Rough figures, taken from calculations and perturbed at random

approximate HSE06 gives Ge on the Si sublattice with a single Cl interstitial as its nearest neighbour in Si-I an energy of the +1/0 transition above the valence band top of 1.19 eV.
approximate HSE06 predicts that a vacant indium site in crystalline InGaZnO4, with Ga and Zn ordered in rows (remark: the host may rearrange around v_In(0)) has a thermodynamic 0/-2 level above the valence band of 1.44 eV.
approximate HSE06 gives Ta on Hf's site next to interstitial H in polar orthorhombic HfO2 (remark: some electrons of Ta_Hf–H_i(-5) may be the host's own) a -3/-5 level relative to the VBM of 5.54 eV.
approximate HSE06 gives a single F atom replacing C adjacent to a single Si atom replacing C in 4H-SiC a ε(+1/0) above the valence band maximum of 2.94 eV.
approximate HSE06 gives Si at a Ga site beside F at a N site in wurtzite GaN a transition level above valence band (+3/+1) of 1.86 eV.
approximate HSE06 gives the In vacancy in the first coordination shell of a vacant As site in In0.5Ga0.5As, with In and Ga in alternate (001) planes (the real alloy is mostly random) an energy of the +1/0 transition above the valence band top of -0.03 eV.
approximate HSE06 predicts that C on O's site next to Hf on Al's site in corundum (Al2O3) (remark: C_O–Hf_Al(-3) has rearranged away from the named sites; the host may rearrange around C_O–Hf_Al(-3)) has a (-1/-3) level measured from the valence band maximum of 8.06 eV.
approximate HSE06 predicts that an empty O lattice site directly beside Zr occupying one Ga site in beta-Ga2O3 [C2/m] (remark: Zr_Ga–v_O(+3) has rearranged away from the named sites) has a transition level above valence band (+3/+1) of 2.24 eV.
approximate HSE06 gives W vacancy in 2H-WS2 (remark: v_W(-3) may not be converged) a -2/-3 thermodynamic level (from VBM) of 1.66 eV.
approximate HSE06 predicts that the Si_Zr substitutional defect next to one Sc atom in place of a host Zr atom in monoclinic ZrO2 [P21/c] (remark: some electrons of Sc_Zr–Si_Zr(-2) may be the host's own) has an energy of the -1/-2 transition above the valence band top of 5.38 eV.
approximate HSE06 predicts that an interstitial H atom next to C substituting for O in c-In2O3 (remark: C_O–H_i(+7) may not be converged; the host may rearrange around C_O–H_i(+5); C_O–H_i(+5) may not be converged) has a +7/+5 charge-state transition energy above the VBM of 1.07 eV.